Task: estimate the ML-r2SCAN+rVV10 result for amorphous aluminum germanium titanium oxide (Al0.54Ge0.38Ti0.08O1.73) (remark: a learned potential made the glass).
Answer: dens. 3.77 g/cm³

Task: estimate the ML-r2SCAN result for amorphous Zr54Si46 (remark: a learned potential made the glass).
Answer: dens. 5.52 g/cm³

Task: estimate the ML-r2SCAN+rVV10 result for a-SiAlON (27.1 at.% Si, 15.3 at.% Al, 18.4 at.% O and 39.2 at.% N) (remark: a learned potential made the glass).
Answer: dens. 2.99 g/cm³

Q: What does ML-r2SCAN+rVV10 give for a-Te-Ge-Ag-Se (21 at.% Ge, 9 at.% Ag and 9 at.% Se, balance Te) (remark: a learned potential made the glass)?
A: The dens. is 5.76 g/cm³.

Task: estimate the ML-r2SCAN+rVV10 result for amorphous zinc silicon gallium tin oxide (Zn0.49Si0.23Ga0.17Sn0.11O1.425) (remark: a learned potential made the glass).
Answer: dens. 4.79 g/cm³

Q: What does ML-r2SCAN+rVV10 give for amorphous bismuth aluminum hafnium oxide (Bi0.74Al0.18Hf0.08O1.54) (remark: a learned potential made the glass)?
A: The dens. is 7.88 g/cm³.

Q: What does ML-r2SCAN+rVV10 give for amorphous Si66Zr29P5 oxide (remark: a learned potential made the glass)?
A: The dens. is 3.02 g/cm³.

Task: estimate the ML-r2SCAN+rVV10 result for amorphous Al64Mo21La15 oxide (remark: a learned potential made the glass).
Answer: dens. 4.47 g/cm³

Q: What does ML-r2SCAN+rVV10 give for amorphous Nb53La33Hf14 oxide (remark: a learned potential made the glass)?
A: The dens. is 5.79 g/cm³.

Q: What does ML-r2SCAN+rVV10 give for amorphous lanthanum hafnium magnesium boron oxide (La0.72Hf0.11Mg0.1B0.07O1.505) (remark: a learned potential made the glass)?
A: The dens. is 6.28 g/cm³.

Task: estimate the ML-r2SCAN+rVV10 result for amorphous tellurium gallium titanium lead oxide (Te0.37Ga0.23Ti0.21Pb0.19O1.695) (remark: a learned potential made the glass).
Answer: dens. 5.68 g/cm³

Q: What does ML-r2SCAN give for amorphous Co-Si-B alloy (21 at.% Si and 17 at.% B, balance Co) (remark: a learned potential made the glass)?
A: The dens. is 7.41 g/cm³.

Q: What does ML-r2SCAN+rVV10 give for a-Ti-Zr-O (cation ratio Ti:Zr = 59:41) (remark: a learned potential made the glass)?
A: The dens. is 4.63 g/cm³.

Q: What does ML-r2SCAN+rVV10 give for amorphous titanium tantalum strontium oxide (Ti0.43Ta0.42Sr0.15O2.06) (remark: a learned potential made the glass)?
A: The dens. is 5.89 g/cm³.

Task: estimate the ML-r2SCAN+rVV10 result for amorphous indium titanium oxide (In0.67Ti0.33O1.665) (remark: a learned potential made the glass).
Answer: dens. 6.01 g/cm³

Task: estimate the ML-r2SCAN+rVV10 result for amorphous tellurium magnesium oxide (Te0.78Mg0.22O1.78) (remark: a learned potential made the glass).
Answer: dens. 5.23 g/cm³